Rough figures, taken from calculations and perturbed at random

According to approximate HSE06 hybrid DFT, an Al_B-C_N pair in h-boron nitride has a binding energy (positive if they attract) (Al_B(0) + C_N(+1) → Al_B–C_N(+1)) of 0.44 eV.
According to approximate HSE06 hybrid DFT, a Ta_Sn-Zn_Sn pair in rutile stannic oxide has a binding energy (positive if they attract) (Fermi level at the conduction band's bottom) of 1.55 eV.
At the approximate HSE06 hybrid DFT level, a Sr_Hf-Va_O pair in o-hafnia (space group Pca21, #29) (remark: the host may rearrange around Sr_Hf–v_O(+2); the host may rearrange around Sr_Hf(+2)) shows a binding energy (positive if they attract) (Fermi level at the host's own trapped hole's level) of 0.29 eV.
At the approximate HSE06 hybrid DFT level, a Va_Zr-H_i pair in HZO (space group Pc, #7) (ordered arrangement of the alloy atoms) (remark: the host may rearrange around v_Zr–H_i(0); the host may rearrange around v_Zr(-1); v_Zr can rearrange into a lower defect) shows a binding energy (positive if they attract) (v_Zr(-1) + H_i(+1) → v_Zr–H_i(0)) of 1.43 eV.
At the approximate HSE06 hybrid DFT level, a C_O-Fe_Ga pair in monoclinic gallium(III) oxide shows a binding energy (positive if they attract) (C_O(0) + Fe_Ga(0) → C_O–Fe_Ga(0)) of -0.06 eV.
According to approximate HSE06 hybrid DFT, a Mg_Al-Mg_Al pair in theta-aluminum oxide (space group C2/m, #12) has a binding energy (positive if they attract) (Mg_Al(0) + Mg_Al(0) → Mg_Al–Mg_Al(0)) of -0.17 eV.
At the approximate HSE06 hybrid DFT level, an O_C-H_i pair in 4H-silicon carbide (space group P63mc, #186) shows a binding energy (positive if they attract) (O_C(0) + H_i(-1) → O_C–H_i(-1)) of 0.51 eV.
At the approximate HSE06 hybrid DFT level, a Cl_O-Ge_Zr pair in baddeleyite (zirconium dioxide) shows a binding energy (positive if they attract) (between neutral defects) of 1.94 eV.